According to ML-r²SCAN+rVV10 with HSE06 band edges, the sodium chloride (100)/thallium iodide (010) heterointerface has a valence band offset E<sub>v</sub>(NaCl) − E<sub>v</sub>(TlI) of -2.40 eV.
At the ML-r²SCAN+rVV10 with HSE06 band edges level, Cmce Bi2TeO6(010) on Pm-3m BaSnO3(100) shows a valence band offset E<sub>v</sub>(Bi<sub>2</sub>TeO<sub>6</sub>) − E<sub>v</sub>(BaSnO<sub>3</sub>) of 0.19 eV.
According to ML-r²SCAN+rVV10 with HSE06 band edges, the Bi<sub>4</sub>O<sub>7</sub> (010)/rhombohedral alumina (0001) heterointerface has a valence band offset E<sub>v</sub>(Bi<sub>4</sub>O<sub>7</sub>) − E<sub>v</sub>(Al<sub>2</sub>O<sub>3</sub>) of 0.95 eV.
According to ML-r²SCAN+rVV10 with HSE06 band edges, the lanthanum chromite (100)/yttrium dititanate (100) heterointerface has a valence band offset E<sub>v</sub>(LaCrO<sub>3</sub>) − E<sub>v</sub>(Y<sub>2</sub>Ti<sub>2</sub>O<sub>7</sub>) of 0.98 eV.